Estimates, from a fitted model

Table. ML-estimated heat of formation [eV/atom].
MoH4NO4, -1.1
Hf0.04Zr0.96Br3.23, -1.6
Li2Eu2PICl2, -1.9
Gd2ZnS4, -1.9
C9MoN6Na3, 0.06
GdHO2, -2.8
Mo0.56Pt2.44, -0.19
W0.96Mo0.04N0.98, -0.27
HfMg2, -0.01
Ti4Ni, -0.15
SmBrSe, -2.2
SrNaV3O9, -2.6
P6Te6Mo, -0.08
cubic perovskite RbSrF3, -3.7
La2EuO4, -3.6
Ce5Ir3, -0.72